Task: estimate the ML-r2SCAN+rVV10 result for SbClOF8 (Pna21).
Answer: estimated hydrostatic deformation potential of the lowest direct gap (dE/d ln V) -0.05 eV

Task: estimate the ML-r2SCAN+U and HSE06 result for MnSiO$_4$ (Cmmm).
Answer: frequency of the most intense IR-active phonon 550 cm⁻¹